Within ML-DFT (r2SCAN), BaCuSb (C222₁, No. 20) is found to have an interband ε2 at 2 eV of 16.7.